# Neural-network predictions for materials that may not exist (not simulated directly)

compound  symmetry  method  result
Y2Ni4Sr3N  P-4m2  ML-r2SCAN  bulk modulus B_0 56 GPa
Ba24AuZr5O34(O2)  P1  ML-r²SCAN and HSE06  static dielectric constant κ 23